1. Ag8Bi7NbF32 in I4/mmm, Sr on Ag's site: ML-r2SCAN with HSE06 band edges (remark: further charges may be stable) (+1/0) thermodynamic transition level above the valence band edge 2.5 eV
2. CdAg$_{2}$GeTe$_{2}$Se$_{2}$ in C2, In substitutional on Cd: ML-DD-RSH-CAM (remark: further charges may be stable) (+1/0) thermodynamic transition level above the valence band edge 1.0 eV
3. SnNb2O6 in R3m, Nb on O's site: ML-HSE06 hybrid DFT (remark: further charges may be stable) (+1/0) thermodynamic transition level above the valence band edge 2.1 eV
4. TiS2 in R-3m, F on S's site: ML-r2SCAN+rVV10 with HSE06 band edges (remark: further charges may be stable) (+1/0) thermodynamic transition level above the valence band edge 0.6 eV
5. BiLiS$_{2}$ in Pnma, S vacancy: ML-HSE06 hybrid DFT (remark: further charges may be stable) (+1/0) thermodynamic transition level above the valence band edge 1.6 eV
6. Ga$_{3}$ZnON$_{3}$ in P1, interstitial H: ML-r2SCAN with HSE06 band edges (remark: further charges may be stable) (+1/0) thermodynamic transition level above the valence band edge 2.6 eV
7. BiAlNi$_{2}$Ti$_{2}$ in I$\bar{4}$2d, Al vacancy: ML-HSE06 hybrid DFT (remark: further charges may be stable) (+1/0) thermodynamic transition level above the valence band edge 0.4 eV
8. ZnGa2Te4 in I-4, Si on Ga's site: ML-HSE06 hybrid DFT (remark: further charges may be stable) (+1/0) thermodynamic transition level above the valence band edge 1.6 eV
9. C$_{10}$H$_{17}$N$_{3}$PbS$_{2}$ in P$\bar{1}$, Pb vacancy: ML-HSE06 hybrid DFT (remark: further charges may be stable) (+1/0) thermodynamic transition level above the valence band edge 0.7 eV
10. RhGeTe in Pbca, Br substitutional on Te: ML-HSE06 hybrid DFT (remark: further charges may be stable) (+1/0) thermodynamic transition level above the valence band edge 0.6 eV
11. Mg$_{2}$TeGeP$_{4}$ in I$\bar{4}$, Te vacancy: ML-r2SCAN with HSE06 band edges (remark: further charges may be stable) (+1/0) thermodynamic transition level above the valence band edge 0.4 eV
12. ZnAcCsO$_{3}$ in P2$_{1}$/m, Cs vacancy: ML-HSE06 hybrid DFT (remark: further charges may be stable) (+1/0) thermodynamic transition level above the valence band edge 0.3 eV